| Crystal | Space group | Theory | σ_abs/V for a small spherical nanoparticle in water at λ = 400–700 nm [μm²/μm³] |
|---|---|---|---|
| AcSr₂N₃ | #123 | ML-DFT-r2SCAN | 20.1 |
| Ti₄Nb₂In | #12 | ML-DFT-r2SCAN | 13.5 |